Neural-network predictions for known or invented materials (not first-principles results):

Ti6NiRu5 in Ama2 / ML-r²SCAN / formation energy with spin-orbit coupling -0.7 eV/atom